Task: estimate the ML-r2SCAN+U result for Ta4IrIn4O12 (space group P4mm).
Answer: estimated band gap 0.00 eV

Task: estimate the ML-r2SCAN+rVV10 with HSE06 band edges result for N on P's site in Ba2In5P5 (space group Pnma) (in the growth that favours it most) (remark: further charges may be stable).
Answer: formation energy with Fermi level in mid gap 1.79 eV

Q: What does ML-HSE06 hybrid DFT give for ThCs2Cl5F (space group I4mm)?
A: The estimated band gap is 6.31 eV.

Q: What does ML-r2SCAN meta-GGA give for a (10-10) slab of SnZnAg2S4 (space group P-6m2) (from the bulk band edges)?
A: The ionization potential is 5.74 eV.

Q: What does ML-r2SCAN meta-GGA give for Rh3Zr4Ge (space group Pm)?
A: The formation energy is -0.84 eV/atom.

Q: What does ML-r2SCAN meta-GGA give for Eu7LaTi6V2N16 (space group P4mm)?
A: The shear modulus is 74 GPa.

Q: What does ML-r2SCAN+rVV10 give for monolayer PtSe2 on IrTe2?
A: The unrelaxed work of separation is 0.38 J/m².

Task: estimate the ML-r2SCAN+rVV10 with HSE06 band edges result for Pnma MgB4(100) on Fm-3m SnTe(111).
Answer: valence offset (film less substrate) 0.45 eV

Q: What does ML-r2SCAN+rVV10 with HSE06 band edges give for P-3m1 MgBr2(0001) on P42/mnm FeF2(001)?
A: The valence offset (film less substrate) is -2.57 eV.

Q: What does ML-r2SCAN meta-GGA give for BeTiWC3 (space group P3m1)?
A: The shear modulus is 181 GPa.

Task: estimate the ML-HSE06 hybrid DFT result for BaAs2O6 (space group C2/c).
Answer: electronic permittivity 3.03

Task: estimate the ML-r2SCAN+D3 result for a-Ge8Si19S73 (remark: a learned potential made the glass).
Answer: formation energy -0.42 eV/atom

Task: estimate the ML-r2SCAN+rVV10 with HSE06 band edges result for P63/mmc Pt2Si3(10-10) on Fd-3m Y2Ti2O7(100) (remark: this method failed a lab check).
Answer: electron barrier 0.61 eV

Task: estimate the ML-r2SCAN with HSE06's shift result for a-(La2O3)0.361(ZrO2)0.639 (remark: a learned potential made the glass; this method failed a lab check).
Answer: estimated Tauc gap 5.20 eV

Task: estimate the ML-HSE06 with spin–orbit coupling result for In0.4375Al0.5Ga0.0625Sb/In0.5625Al0.375Ga0.0625Sb on GaSb(001) (remark: this method failed a lab check).
Answer: hole barrier from the first layer into the second -0.09 eV

Task: estimate the ML-r2SCAN meta-GGA result for Fe74Ti11Nb3B12 metallic glass (remark: a learned potential made the glass).
Answer: density 7.13 g/cm³

Q: What does ML-r2SCAN meta-GGA give for Zn3CaSe4 (space group C2)?
A: The mean lattice thermal conductivity with one isotope of each element at 300 K by the Boltzmann equation in r2SCAN is 2.23 W/(m K).

Task: estimate the ML-r2SCAN meta-GGA result for a neutral vacancy on the Y sublattice in Y5Te4 (space group I4/m) (Y-rich).
Answer: formation energy 0.40 eV

Q: What does ML-r2SCAN+rVV10 give for Zr5In12Po12 (space group I-43m)?
A: The bulk modulus is 33.6 GPa.

Task: estimate the ML-r2SCAN+rVV10 result for a film of Fe(110) on Sc2O3(110) (bixbyite structure) (remark: this method failed a lab check).
Answer: work of separation 1.54 J/m²

Q: What does ML-r2SCAN+rVV10 give for Mg2Ca2Te2SeO (space group C2/c)?
A: The electron effective mass is 0.44 m_e.

Task: estimate the ML-HSE06 hybrid DFT result for Cr replacing vanadium in V2O5 (space group Pmmn) (remark: further charges may be stable).
Answer: transition level above valence band (+1/0) 1.18 eV

Q: What does ML-r2SCAN+rVV10 give for a-Al0.62Hf0.38O0.935N0.503 (remark: a learned potential made the glass)?
A: The Young's modulus is 170 GPa.

Q: What does ML-r2SCAN meta-GGA give for ZrMnGe2 (space group P4/nmm)?
A: The shear modulus is 78 GPa.

Task: estimate the ML-r2SCAN meta-GGA result for Mn3Sc3Ge2Si (space group P-62m).
Answer: shear modulus 72 GPa

Q: What does ML-r2SCAN meta-GGA give for SiIn deposited on a-ZrO2 (remark: a learned potential made the glass)?
A: The unrelaxed work of separation is 1.00 J/m².

Task: estimate the ML-r2SCAN+rVV10 with HSE06 band edges result for CaZnF4(112) [I41/a] on a Nb2O5(100) [C2/c] substrate.
Answer: valence offset (film less substrate) -1.67 eV

Q: What does ML-PBEsol with spin–orbit coupling give for ZnC (space group P-3m1)?
A: The resistivity at 300 K is 9.7 μΩ cm.

Task: estimate the ML-r2SCAN+rVV10 result for LiVO3 (space group R-3).
Answer: bulk modulus 107 GPa

Task: estimate the ML-r2SCAN meta-GGA result for PbNa2S3 (space group C2/c) (temperature: 300).
Answer: mean lattice thermal conductivity with one isotope of each element at 300 K by the Boltzmann equation in r2SCAN 1.32 W/(m K)

Task: estimate the ML-r2SCAN+D3 result for amorphous As32Sb12S56 (remark: a learned potential made the glass).
Answer: estimated gap without tail states 1.95 eV

Task: estimate the ML-r2SCAN meta-GGA result for Ru2Ir4PuO16 (space group C2/m).
Answer: mean linear thermal expansion at 300 K 4.5 ppm/K